Rough figures, taken from calculations and perturbed at random.

In the approximate r2SCAN+rVV10 with HSE06 band edges description of Pca21 HfO2(100) on P2/c ScTaO4(010), the conduction band offset of HfO2 with respect to ScTaO4 is about 1.0 eV.
For Ge on Ga's site next to P on N's site in wurtzite GaN (P63mc), we find the approximate HSE06 binding energy E_b (neutral defects, positive means attraction) to be about 0.06 eV.
Density functional theory with approximate r2SCAN+rVV10 with HSE06 band edges puts the conduction band offset of Cu2WS4 with respect to MoTe2 for Cu2WS4 on MoTe2 at -0.28 eV.
Result for P-1 HfZrO4(101) [baddeleyite (-101)] on P63mc ZnO(10-10), approximate r2SCAN+rVV10 with HSE06 band edges level, valence band offset of HfZrO4 with respect to ZnO: -0.13 eV.
In the approximate r2SCAN description of substitutional Be on Ge or Si sites at the Ge/Si(001) interface (1.69×10¹⁴ per cm²), the solute segregation energy ΔE_seg referenced to a bulk-like site in Ge is 0.3 eV.
Modelling substitutional Tl on Ge or Si sites at the Ge/Si(111) interface (1.95×10¹⁴ per cm²) with approximate HSE06, one finds that the E(impurity in Ge) − E(impurity in Si) is -0.36 eV.
According to approximate HSE06, the substitutional impurity energy on the nitrogen site in the bulk region of GaN, referenced to the principal interface site for Bi replacing N at the interface between AlN and the GaN(0001) substrate (2.85×10¹⁴ per cm²) equals 0.02 eV.
For the K_Sn–V_O pair in alpha-SnO (No. 129), the approximate r2SCAN ΔE relative to the closest pair (lowest found, q = +1, d = 4.41 Å) is -0.1 eV.
Approximate r2SCAN predicts the binding energy E_b (Ca_Ga[-] + V_Ga[+] ⇌ (Ca_Ga–V_Ga)[0], positive means attraction) for the Ca_Ga–V_Ga pair in wurtzite GaN (remark: the host may rearrange around Ca_Ga–v_Ga(0); Ca_Ga–v_Ga can rearrange into a lower defect) to be 1.9 eV.
Here the change in the band offsets of Si0.75Ge0.25 relative to Si for a substitutional C impurity (Ge or Si site) at the Si0.75Ge0.25-on-Si(001) interface (0.42×10¹⁴ per cm²) (remark: the alloy is an ordered stand-in) is given by approximate r2SCAN as 0.00 eV.
Note on the Be_B–Si_As pair in c-BAs: binding energy E_b (Be_B[-] + Si_As[-] + h⁺ ⇌ (Be_B–Si_As)[-], positive means attraction) with approximate HSE06 is 0.3 eV.
Method: approximate r2SCAN; property: metastable (0/-) thermodynamic transition level above the valence band edge; structure: the La_Hf–Y_Hf pair in ferroelectric orthorhombic HfO2; value: about 0.56 eV.
For reference, the approximate r2SCAN migration barrier within the (0 0 1) plane for migration of the arsenic interstitial in hexagonal La2O3 (No. 164, q=+3) (remark: The lowest form's or the saddle's largest moves, in the smaller cell and then in HSE06, add up to over 0.8 Å, so HSE06's value is less sure) is about 2.13 eV.
System: the C_O–N_O pair in monoclinic ordered Hf0.5Zr0.5O2 (No. 7, an ordered alloy) (remark: a level of C_O–N_O may be missing); functional: approximate HSE06; (0/-) thermodynamic transition level above the valence band edge: 3.38 eV.
[approximate HSE06] The binding energy E_b (neutral defects, positive means attraction) for the Ba_Hf–Mg_Hf pair in baddeleyite-type HfO2 (remark: the host may rearrange around Ba_Hf–Mg_Hf(0); the host may rearrange around Ba_Hf(0)) is about 1.2 eV.
